tetragonal MgHgSn2Bi4 in #82, (102) face
functional: ML-r2SCAN meta-GGA
surface energy γ: 0.3 J/m2

trigonal BaSrSiGeBi4 in #164
functional: ML-r²SCAN+rVV10
plasma energy ħω_p: 2.9 eV

NiSi (111) with a Ga (010) overlayer
functional: ML-r²SCAN+rVV10
remark: this method failed a lab check
work of separation: 2.3 J/m2

hexagonal Ta2Ti5Al2C5 in #194, (10-10) face
functional: an ML model of the study of adsorption in HSE06 (starting from r²SCAN's structures)
H2O adsorption energy (HSE06): -0.9 eV